Surrogate-model predictions for known or invented materials

According to ML-RPBE, a (131) slab of Ti3WIr2 (Cmmm) has an E_ads of OH (RPBE) of -1.67 eV.

According to ML-r²SCAN with HSE06's shift, W0.44Se0.56 glass (remark: a learned potential made the glass; this method failed a lab check) has an estimated optical band gap E_g from the Tauc plot of 2.04 eV.

At the ML-r²SCAN+rVV10 level, Fm-3m LaH2(111) on P4/nmm AgLaOS(102) (remark: this method failed a lab check) shows an interfacial work of separation of 1.27 J m⁻².

At the ML-r²SCAN+D3 level, Ge0.16Sb0.23Se0.61 glass (remark: a learned potential made the glass) shows an energy of formation (E_form) of -0.18 eV atom⁻¹.

According to ML-HSE06, Fe12O17(CeO3) (R3) has an estimated band gap of 2.67 eV.

According to ML-r2SCAN, Zn4Ga3Ag2Au20 (I4/mmm) has a K_0 of 130 GPa.

According to ML-r2SCAN, BiTa3Sb12O32 (P1) has a r2SCAN-calculated ε_inf of 5.18.

At the ML-r²SCAN+rVV10 level, Tl2NiAg2Se2O4 (Cmmm) shows a plasma energy of 1.89 eV.

At the ML-r²SCAN+rVV10 level, SrGa2Te4 (P2221) shows a static dielectric constant ε_0 of 13.2.

According to ML-r2SCAN, Ag2MoI4O14 (C2/c) has an estimated band gap of 2.31 eV.

At the ML-r²SCAN+rVV10 level, phosphorus aluminum oxynitride glass (Al/(P+Al) = 0.22, N/(N+O) = 0.76) (remark: a learned potential made the glass) shows a mass density ρ_m of 3.04 g/cm^3.

According to ML-r2SCAN, Se at infinite dilution in iridium (Ir) (Fm-3m) has an enthalpy of dissolution of the solute from its elemental form of 2.83 eV.